# A fitted model's guesses

According to ML-r2SCAN with HSE06's shift, YPLaOx glass (Y:P:La = 56:33:11) (remark: a learned potential made the glass; this method failed a lab check) has a predicted Tauc gap of 6.17 eV. At the ML-DFT (r2SCAN) level, LaCu2Li in Fm-3m shows a plasma frequency of 4.49 eV.